Estimates for ideal, clean interfaces

- PdTe2(0001)/Co2FeAl(111) stack: ML-estimated r²SCAN+rVV10 work of separation 3.1 J/m²
- P42/mnm RuO2(101) on Pm-3m ZrRu(110): ML-estimated r²SCAN+rVV10 work of separation 4.2 J/m²
- Na(110)/MoN(0001) (δ-MoN structure): ML-estimated r²SCAN+rVV10 (remark: this method has passed no lab check, and failed one on pairs that react) work of separation 1.9 J/m²
- PtCoO2(0001)/CuBS2(110) stack: ML-estimated r²SCAN+rVV10 (remark: this method failed a lab check: work of separation) work of separation 3 J/m²
- CuAl2(101)/BaAgP(0001) stack: ML-estimated r²SCAN+rVV10 (remark: this method failed a lab check: work of separation) work of separation 0.8 J/m²
- Fm-3m Yb(110) on P-62m TaN(11-20): ML-estimated r²SCAN+rVV10 work of separation 2.3 J/m²
- Cu3NbSe4(100)/tetragonal HfO2(001) stack: ML-estimated r²SCAN+rVV10 work of separation 0.6 J/m²
- GdSb(100)/FeSi(100) stack: ML-estimated r²SCAN+rVV10 (remark: this method failed a lab check: work of separation) work of separation 2.3 J/m²
- ZrRh3(110)/Cu(100) stack: ML-estimated r²SCAN+rVV10 work of separation 3.5 J/m²
- Ni(111)/BN(0001) (layered boron nitride structure): ML-estimated r²SCAN+rVV10 (remark: this method failed its lab check) work of separation 0.4 J/m²
- Ta2C(0001)/WSi2(001) stack: ML-estimated r²SCAN+rVV10 work of separation 4.9 J/m²
- FeRh(111)/Hf(0001) stack: ML-estimated r²SCAN+rVV10 work of separation 4.1 J/m²
- Na2O(111)/BeS(110) stack: ML-estimated r²SCAN+rVV10 work of separation 0.3 J/m²
- MoP(10-11)/TiTe2(0001) stack: ML-estimated r²SCAN+rVV10 work of separation 1.2 J/m²
- Fd-3m SrPd2(111) on Pnma Cr3C2(001): ML-estimated r²SCAN+rVV10 work of separation 2.3 J/m²
- P63/mmc Ru(0001) on I4/mmm CaO2(001): ML-estimated r²SCAN+rVV10 (remark: this method failed a lab check: work of separation) work of separation 4.9 J/m²
- P63/mcm Hf5Al3N(10-10) on Pm-3m TaIr3(100): ML-estimated r²SCAN+rVV10 work of separation 5.8 J/m²
- Pnma Ca2Ge(001) on R-3c ScBO3(10-14): ML-estimated r²SCAN+rVV10 work of separation 1 J/m²
- CoPt(100)/Ca3AsN(100) stack: ML-estimated r²SCAN+rVV10 (remark: this method failed a lab check: work of separation) work of separation 2.4 J/m²
- InTe(110)/fcc Co(111) stack: ML-estimated r²SCAN+rVV10 work of separation 1.9 J/m²
- LuS(100)/Sm2O2Te(101) stack: ML-estimated r²SCAN+rVV10 (remark: this method failed a lab check: work of separation) work of separation 1.1 J/m²
- FeSe2(101)/monoclinic BiVO4(010) stack: ML-estimated r²SCAN+rVV10 work of separation 0.4 J/m²
- Cu2CdSnS4(001)/BaO2(001) stack: ML-estimated r²SCAN+rVV10 work of separation 0.5 J/m²
- Rh(001)/TiAl-terminated Ti3AlN(111) (antiperovskite structure): ML-estimated r²SCAN+rVV10 (remark: this method has passed no lab check, and failed one on pairs that react) work of separation 6.1 J/m²